Compound, Space group, Method, High-frequency dielectric constant
orthorhombic SrZr3CS5, "Cmc2_1, orthorhombic", ML-r2SCAN, 9